Output of a DFT surrogate for real and hypothetical materials (not calculations):

| compound | functional | remark | band offset CBM(second layer) − CBM(first layer) [eV] |
|---|---|---|---|
| AlGaN (93.75% Al)–InAlN (25% In) heterointerface on GaN(0001) | ML-HSE06 + SOC | this method failed a lab check | -1.2 |
| GaAs/In0.0625Al0.625Ga0.3125As on GaAs(001) | ML-HSE06 + SOC | this method failed a lab check | 0.3 |
| InGaAs (12.5% In)–ZnSTe (75% Te) heterointerface on AlAs(001) | ML-HSE06 + SOC | this method failed a lab check | 0.7 |
| In₀.₃₁₂₅Ga₀.₆₈₇₅As₀.₄₃₇₅P₀.₅₆₂₅–GaAsSb (25% Sb) heterointerface on Ge(001) | ML-HSE06 + SOC | this method failed a lab check | 0.0 |
| Al0.0625Ga0.9375As0.0625Sb0.9375/Hg0.1875Cd0.8125Se on InP(110) | ML-HSE06 + SOC | this method failed a lab check | -0.9 |
| ZnO–InAlN (31.25% In) heterointerface on Al₀.₁₈₇₅Ga₀.₈₁₂₅N(0001) | ML-HSE06 + SOC | this method failed a lab check | 0.2 |
| In0.1875Al0.8125As0.875Sb0.125/GaAs0.875Sb0.125 on In0.4375Ga0.5625As(110) | ML-HSE06 + SOC | this method failed a lab check | -0.7 |
| In₀.₃₇₅Al₀.₆₂₅As₀.₁₈₇₅P₀.₈₁₂₅–GaAs heterointerface on Al₀.₀₆₂₅Ga₀.₉₃₇₅As(001) | ML-HSE06 + SOC | this method failed a lab check | -0.1 |